GaTa<sub>3</sub>N<sub>6</sub> (space group P4/nmm) / ML-r2SCAN / static dielectric constant: 76
KY<sub>2</sub>CuSe<sub>4</sub> (space group Cmcm) / ML-r2SCAN and HSE06 / static dielectric constant: 14
La<sub>2</sub>BiH<sub>2</sub>Cl<sub>7</sub> (space group Pccn) / ML-r2SCANh / static dielectric constant: 12
Ba<sub>8</sub>Hf<sub>3</sub>Zr<sub>5</sub>O<sub>24</sub> (space group R-3m) / ML-r2SCAN / static dielectric constant: 48
WN<sub>2</sub> (space group P-6m2) / ML-r2SCAN / static dielectric constant: 15
CuHgAlTe3 (space group Cm) / ML-r2SCAN and r2SCAN+rVV10 / static dielectric constant: 14
Tl<sub>3</sub>AgMn<sub>2</sub>Cl<sub>8</sub> (space group P-3m1) / ML-r2SCAN and r2SCAN+rVV10 / static dielectric constant: 12
La<sub>8</sub>UCu<sub>8</sub>O<sub>23</sub> (space group Pnma) / ML-r2SCAN and HSE06 / static dielectric constant: 22
Zn<sub>3</sub>BeSi<sub>2</sub>O<sub>8</sub> (space group R3) / ML-HSE06+D3 / static dielectric constant: 7
Cu<sub>2</sub>ZnO<sub>3</sub> (space group Pmmn) / ML-r2SCAN+U and HSE06 / static dielectric constant: 12
Na<sub>2</sub>CdO<sub>2</sub> (space group P4/mmm) / ML-r2SCAN+U / static dielectric constant: 8
MnGaSbO<sub>6</sub> (space group P4<sub>2</sub>nm) / ML-r2SCAN+U and HSE06 / static dielectric constant: 14
Ca4Te3S (space group P4/mmm) / ML-r2SCAN and r2SCAN+rVV10 / static dielectric constant: 12
Ba<sub>7</sub>PbAl<sub>16</sub>O<sub>32</sub> (space group P3) / ML-r2SCAN0 / static dielectric constant: 11
DyMoO<sub>4</sub>F (space group P2<sub>1</sub>/c) / ML-r2SCAN / static dielectric constant: 10
Ba<sub>3</sub>SrGe<sub>4</sub>N<sub>8</sub> (space group I-42d) / ML-r2SCAN / static dielectric constant: 18